Estimates from a network trained on simulations for known or invented materials

crystal	space group	system	method	remark	result
Y2CdS4(311)	#227	from the bulk band edges	ML-HSE06	-	VBM depth below vacuum 6.04 eV
AlMg3Zn(151)	#63	-	ML-r2SCAN	-	work function φ 3.82 eV
cubic FeCo (110)/t-HfO2 (001) interface	-	-	ML-r2SCAN+rVV10 with HSE06 band edges	this method failed a lab check	Schottky barrier height for electrons 1.84 eV
barium tetraphosphate(101)	#1	-	ML-r2SCAN	-	VBM depth below vacuum 5.57 eV
Ca2In/c-BN (001) interface	-	-	ML-r2SCAN	-	interfacial energy σ 3.05 J/m²
Cu3WSe5	#8	neutral missing Se atom (V_Se), Se-rich growth conditions	ML-r2SCAN	-	ΔEf 2.16 eV
MgRh2S4	Pnma	-	ML-r2SCAN, quasi-harmonic to first order	-	r2SCAN-calculated average linear thermal expansivity at T = 300 K 7.5 10⁻⁶/K
gold	-	dilute Cu solute	ML-r2SCAN	-	enthalpy of solution from the pure element 0.02 eV
V4CSe5	C2/m	-	ML-r2SCAN	-	plasma energy 1.20 eV
Nb8MnFe2Ge	Cccm	(041) surface	ML-r2SCAN	-	γ_surf 2.41 J/m²
Sc2In4O9	#165	temperature: 300 K	ML-r2SCAN	-	lattice thermal conductivity without isotope scattering 10.0 W/m·K
cubic Ge (100) covered by cubic LiCl (100), coincidence cell 4	-	-	ML-r2SCAN+rVV10 with HSE06 band edges	-	valence band offset Ev(LiCl) − Ev(Ge) -3.85 eV
amorphous Sb65Y35 oxynitride with 39% N	-	-	an ML model of a learned potential	-	mass density (ρ) 5.22 g/cm³
BeSiTe9As8	#122	-	ML-r2SCAN	-	high-frequency dielectric constant 12.0
Zr3O2	P-3m1	neutral O vacancy, O-rich	ML-r2SCAN	-	ΔEf 5.50 eV
interface of GaP0.8125As0.1875 with ZnSe, pseudomorphic on GaAs(110)	-	-	ML-HSE06+SOC	this method failed a lab check	conduction band offset Ec(ZnSe) − Ec(GaAs0.1875P0.8125) -0.09 eV